ML estimates for known or invented materials (not first-principles results):

ML-DFT (PBEsol) run on ZrRhAl (space group Pnma) finished: shear modulus G = 39.8 GPa